crystal & symmetry & functional & stiffness coefficient c11 [GPa] \\
\hline
WSeIrCu & R3m & ML-r2SCAN & 257 \\
Zn₂AuCa₈ & #12 & ML-r2SCAN & 39 \\